Estimated by a model fitted to DFT

Hf5Ge3(10-10) (P63/mcm) covered by HoS(100) (Fm-3m) was studied in ML-predicted r2SCAN+rVV10, where its W_sep equals 2.21 J/m^2.

AlF3(0001) (R-3c) covered by SrTl(111) (Pm-3m) was studied in ML-predicted r2SCAN+rVV10 (remark: this method failed a lab check: work of separation), where its W_sep equals 1.56 J/m^2.

NiMnSb(110) (F-43m) covered by V(110) (Im-3m) was studied in ML-predicted r2SCAN+rVV10, where its W_sep equals 4.13 J/m^2.

Within ML-predicted r2SCAN+rVV10, Cmcm ZrSi(001) on Fd-3m Bi2Ir2O7(110) is found to have a W_sep of 3.79 J/m^2.

Within ML-predicted r2SCAN+rVV10, GeAsSe(001) (Pnna) covered by HfB12(100) (Fm-3m) (remark: this method failed a lab check: work of separation) is found to have a W_sep of 1.12 J/m^2.

Fm-3m LuS(100) on P63/m Nb3S4(10-10) was studied in ML-predicted r2SCAN+rVV10, where its W_sep equals 1.35 J/m^2.

Within ML-predicted r2SCAN+rVV10, the Mg(0001)/Sc-terminated ScB2(0001) interface (remark: this method has passed no lab check, and failed one on pairs that react) is found to have a W_sep of 1.93 J/m^2.

Within ML-predicted r2SCAN+rVV10, RuAl(100) (Pm-3m) covered by Nb3Te(100) (Pm-3n) is found to have a W_sep of 5.25 J/m^2.